- LaSn6Al12 in R-3m: ML-r2SCAN meta-GGA Im ε_inter at ħω = 3 eV 14
- SrYRu2Zn in Imm2: ML-r2SCAN meta-GGA Im ε_inter at ħω = 0.75 eV 30
- Ba3Sc5Ni2Pd5 in Cmcm: ML-r2SCAN meta-GGA daylight transmission at 10 nm thickness 33 %
- Ag2HgGeSe4 in I-42m, missing silver atom, optimal growth conditions for forming the defect: ML-r2SCAN+rVV10 with HSE06 band edges (remark: further charges may be stable) ΔE_f(q = +1) with the Fermi energy at the VBM 1.0 eV
- TiV3 in Cmcm: ML-r2SCAN meta-GGA vibrational free energy at 100 K 33 meV per atom
- BaCeAlS4 in P2_1/m: ML-r2SCAN+rVV10 shifted to the HSE06 gap V-number 28
- Ra5Cl2F8 in R3m: ML-r2SCAN+rVV10 shifted to the HSE06 gap ordinary refractive index at 589 nm 1.6
- VCo2Sb3Ir3 in P2/m: ML-vdW-DF-cx highest magnetic moment on any atom 1.0 Bohr magnetons